Estimates, from a fitted model

For each compound: ML-estimated Poisson's ratio; ML-estimated bulk modulus [gigapascals]; ML-estimated enthalpy of formation from the elements [eV per atom]; ML-estimated shear modulus G [GPa]
Pr2 Te7 Zr2, 0.27 45.2 -1.33 24
As0.7Yb0.3Ni3 [R-3m], 0.32 175 -0.38 67
Cu<sub>2.2</sub>Sb<sub>9.8</sub>Ni<sub>4</sub>, 0.31 93 -0.19 40
V0.99Ir0.01, 0.38 160 -0.06 44
Ho2 O7 Zr2, 0.27 169 -3.84 90
C2 Mn3, 0.25 203 -0.11 120
Br1.2Cl0.8, 0.27 7.7 -0.11 4.5
Al1 Cu2 Mn2, 0.28 94 -0.12 52